Estimated by a model fitted to DFT

* BaNb₄O₆(001) covered by Ac(111): surrogate r2SCAN+rVV10 work of separation 1.99 J/m²
* Ti₃Ge(101) covered by ThRh₃(111): surrogate r2SCAN+rVV10 work of separation 4.07 J/m²
* Ir₂P(100) covered by SrGa₄(112): surrogate r2SCAN+rVV10 work of separation 3.9 J/m²
* La₂GeI₂(0001) covered by A15 W(111): surrogate r2SCAN+rVV10 (remark: this method failed a lab check: work of separation) work of separation 0.79 J/m²